Approximate values from a learned model for materials that may not exist (not simulated directly):

Calculations on an Al$_3$Sc(111) coating on Sr-ended orthorhombic perovskite-type SrHfO$_3$(010) with ML-r2SCAN+rVV10 with HSE06 band edges yield an electron Schottky barrier of 1.60 eV.
With ML-r2SCAN+rVV10 with HSE06 band edges, we obtain for a Sc(0001) coating on spinel-type ZnAl$_2$O$_4$(001) an electron Schottky barrier of 1.33 eV.
With ML-r2SCAN+rVV10 with HSE06 band edges, we obtain for Al(111) on YAlO3(100) (orthorhombic perovskite structure) an electron Schottky barrier of 2.67 eV.
Calculations on a W(110) coating on orthorhombic perovskite-type YAlO$_3$(100) with ML-r2SCAN+rVV10 with HSE06 band edges yield an electron Schottky barrier of 2.98 eV.
Calculations on an Ag(001) coating on rhombohedral oxyfluoride-type YOF(0001) with ML-r2SCAN+rVV10 with HSE06 band edges yield an electron Schottky barrier of 2.90 eV.
Calculations on a Cu$_3$Au(111) coating on Hf-ended orthorhombic perovskite-type SrHfO$_3$(010) with ML-r2SCAN+rVV10 with HSE06 band edges yield an electron Schottky barrier of 2.70 eV.
With ML-r2SCAN+rVV10 with HSE06 band edges, we obtain for a Ni(001) coating on SiC(110) (zinc blende type) an electron Schottky barrier of 0.72 eV.
With ML-r2SCAN+rVV10 with HSE06 band edges, we obtain for a Zr(0001) coating on wurtzite-type BeO(10$\bar{1}$0) an electron Schottky barrier of 4.61 eV.
With ML-r2SCAN+rVV10 with HSE06 band edges, we obtain for a CoAl(110) coating on Ga$_2$O$_3$(100) (β-gallia type) an electron Schottky barrier of 0.31 eV.
With ML-r2SCAN+rVV10 with HSE06 band edges, we obtain for an Ir(001) coating on orthorhombic perovskite-type LaGaO$_3$(120) an electron Schottky barrier of 2.82 eV.
With ML-r2SCAN+rVV10 with HSE06 band edges, we obtain for a Ni(001) coating on K-ended cubic perovskite-type KMgF$_3$(001) an electron Schottky barrier of 5.58 eV.
Calculations on a CuZn(110) coating on lithium niobate-type LiNbO$_3$(11$\bar{2}$0) with ML-r2SCAN+rVV10 with HSE06 band edges yield an electron Schottky barrier of 0.75 eV.
With ML-r2SCAN+rVV10 with HSE06 band edges, we obtain for an Al$_3$Sc(111) coating on C(001) (diamond type) an electron Schottky barrier of 4.21 eV.
Calculations on a Sn(100) coating on X2 oxyorthosilicate-type Y$_2$SiO$_5$($\bar{1}$11) with ML-r2SCAN+rVV10 with HSE06 band edges yield an electron Schottky barrier of 2.92 eV.
Calculations on a Co(0001) coating on HfO$_2$(001) (baddeleyite type) with ML-r2SCAN+rVV10 with HSE06 band edges yield an electron Schottky barrier of 1.80 eV.
Calculations on Hf(0001) on KTaO3(110) (cubic perovskite structure) with ML-r2SCAN+rVV10 with HSE06 band edges yield an electron Schottky barrier of -0.42 eV.